Approximate values from a learned model (not calculations)

Q: What does ML-r2SCAN give for the interface between ErPt2 and In2AsP (001)?
A: The interfacial energy is 0.37 J m⁻².

Q: What does ML-r2SCAN give for the (012) surface of Zn5Ni5IrSe4 (P21/m)?
A: The work function is 4.59 eV.

Task: estimate the ML-HSE06 result for Ta on Hf's site in HfO2 (Pca21) (remark: further charges may be stable).
Answer: (0/1−) charge transition level above the VBM 5.13 eV

Task: estimate the ML-r²SCAN+rVV10 result for SrPb4Se5 (P4/nmm).
Answer: shear modulus 27.8 GPa

Q: What does ML-r²SCAN+rVV10 give for monolayer MoSSe (S side down) on NbSe2?
A: The unrelaxed work of separation W_sep is 0.31 J m⁻².

Q: What does ML-HSE06 on a learned potential's paths give for vacancy-mediated O self-diffusion in BaO (Fm-3m) (ion charge: -2, path: the easiest)?
A: The diffusion energy barrier is 0.78 eV.

Task: estimate the ML-r2SCAN result for the (100) surface of Lu5GeTe4 (I4/m).
Answer: work function 3.03 eV

Q: What does ML-r2SCAN give for the (111) surface of Pd2InAs (P21/c)?
A: The work function is 4.58 eV.

Task: estimate the ML-r2SCAN result for Fe4In2O9 (P-3c1).
Answer: effective hole mass 3.03 mₑ

Task: estimate the ML-r²SCAN+rVV10 with HSE06 band edges result for BAs (110) on a Ba3Nb2O8 (0001) substrate.
Answer: barrier height for holes going from the film to the substrate 0.37 eV

Task: estimate the ML-BEEF-vdW, on RPBE's structures result for the (001) surface of Hf2PdPt2S2O14 (Pbcn).
Answer: BEEF-vdW adsorption energy of CO -1.21 eV

Q: What does ML-HSE06 give for the (111) surface of BaSrZrO4 (I4mm) (from the bulk band edges)?
A: The ionization potential (IP) is 4.91 eV.

Q: What does ML-r²SCAN+rVV10 give for Al3Sc (111) bonded to TaN-terminated tungsten carbide-structured TaN (10−11) (remark: this method failed a lab check)?
A: The work of interfacial separation per unit area is 2.75 J m⁻².

Task: estimate the ML-r²SCAN+rVV10 result for In6Ag2Sn2Se7N4 (I41md).
Answer: estimated energy band gap 0.00 eV

Task: estimate the ML-r2SCAN result for MgGa2Sb (P4/mmm).
Answer: formation energy from the elements 0.00 eV atom⁻¹

Task: estimate the ML-r²SCAN+rVV10 with HSE06 band edges result for TiN(001) on LiNbO3(11−20) (lithium niobate structure).
Answer: Schottky barrier to the conduction band 0.77 eV

Q: What does ML-r²SCAN+rVV10 give for the (10-10) surface of NiTa4S8 (P63/mmc)?
A: The work function is 4.64 eV.

Q: What does ML-r2SCAN give for Mg2NbIr (F-43m)?
A: The electronic part of the relative permittivity at the r²SCAN level is 24.5.

Q: What does ML-r²SCAN+rVV10 give for Cs2CaCe2S6 (C2/m)?
A: The effective hole mass is 2.88 mₑ.

Task: estimate the ML-r²SCAN+rVV10 with HSE06 band edges result for a film of Y2C (0001) on Cs2GeF6 (111) (remark: this method failed a lab check).
Answer: Schottky barrier to the conduction band 0.58 eV

Q: What does ML-r2SCAN give for Fe and Mn on each other's sites in MnFeGe (P-3m1) (charge: 0)?
A: The energy cost of swapping two nearby atoms is 0.10 eV.

Q: What does ML-r2SCAN give for Ac2SbH3 (C2/m) (remark: without LO-TO splitting)?
A: The top zone-centre optical mode is 1112 cm^-1.

Q: What does ML-r2SCAN give for Ti9Ni6IrRh2 (Pmm2)?
A: The ħω_p is 2.89 eV.

Task: estimate the ML-r2SCAN result for Ba2Rh4Zn3Sn (P-4m2).
Answer: shear modulus 28.0 GPa

Task: estimate the ML-r2SCAN result for Mo3Pb on amorphous ZrO2 (remark: a learned potential made the glass; this method failed a lab check).
Answer: EWF 4.22 eV

Task: estimate the ML-HSE06 result for olivine-type LiMgAsO4.
Answer: estimated energy band gap 5.82 eV

Q: What does ML-r²SCAN with HSE06 band edges give for Mg on the Ge site in Mg2GeTe4 (Pnma) (under the most favorable growth conditions for the defect) (remark: further charges may be stable)?
A: The energy of defect formation with the Fermi level at the gap centre is 1.20 eV.

Task: estimate the ML-r2SCAN result for ZrO2 covered by W3Mn (remark: a learned potential made the glass; this method failed a lab check).
Answer: EWF 4.07 eV

Task: estimate the ML model of a learned potential result for amorphous Ge76Sc17La7 oxide.
Answer: mass density 3.75 g/cc

Q: What does ML-r2SCAN give for NiSc on amorphous ZrO2 (remark: a learned potential made the glass; this method failed a lab check)?
A: The EWF is 3.62 eV.

Task: estimate the ML-HSE06 result for interstitial S in Pd3As2S8 (P-3m1) (remark: further charges may be stable).
Answer: (1+/0) charge transition level above the VBM 0.58 eV

Q: What does ML-r2SCAN give for HfO2 covered by NiW (remark: a learned potential made the glass)?
A: The unrelaxed work of separation is 2.43 J m⁻².